Estimated by a model fitted to DFT

- film of Cs (100) (Im3̄m) on Cu₃Au (100) (Pm3̄m): surrogate r2SCAN+rVV10 ideal work of separation (W_sep) 1.1 J/m2
- P42/mnm MgH2(110) on Imma MgB7(011): surrogate r2SCAN+rVV10 ideal work of separation (W_sep) 2 J/m2
- film of Hf₂Si (001) (I4/mcm) on C (111) (Fd3̄m): surrogate r2SCAN+rVV10 (remark: this method failed a lab check: work of separation) ideal work of separation (W_sep) 6.3 J/m2
- film of Pd₂B (101) (Pnnm) on PtO₂ (010) (Pnnm): surrogate r2SCAN+rVV10 (remark: this method failed a lab check: work of separation) ideal work of separation (W_sep) 2.3 J/m2
- film of NbC (100) (Fm3̄m) on K₂HgO₂ (001) (I4/mmm): surrogate r2SCAN+rVV10 (remark: this method failed a lab check: work of separation) ideal work of separation (W_sep) 0.4 J/m2
- film of Tc (0001) (P6₃/mmc) on LaMg (111) (Pm3̄m): surrogate r2SCAN+rVV10 ideal work of separation (W_sep) 2.9 J/m2
- film of SiTe₂ (0001) (P3̄m1) on ScNi₂ (100) (Fd3̄m): surrogate r2SCAN+rVV10 ideal work of separation (W_sep) 2.9 J/m2
- film of Ni₃N (0001) (P6₃22) on Sm₂O₂S (0001) (P3̄m1): surrogate r2SCAN+rVV10 (remark: this method failed a lab check: work of separation) ideal work of separation (W_sep) 1.8 J/m2
- film of PtSn (101̄1) (P6₃/mmc) on Ba₂ZnN₂ (101) (I4/mmm): surrogate r2SCAN+rVV10 (remark: this method failed a lab check: work of separation) ideal work of separation (W_sep) 1.7 J/m2
- P63/mmc Ru(0001) on P4/nmm TaMoN(001): surrogate r2SCAN+rVV10 ideal work of separation (W_sep) 2.7 J/m2
- Li (110)/N-terminated ε-Fe2N-structured Ta₂N (112̄1) stack: surrogate r2SCAN+rVV10 (remark: this method has passed no lab check, and failed one on pairs that react) separation work 2.1 J/m2
- film of LaCd (100) (Pm3̄m) on PtP₂ (100) (Pa3̄): surrogate r2SCAN+rVV10 (remark: this method failed a lab check: work of separation) ideal work of separation (W_sep) 3.2 J/m2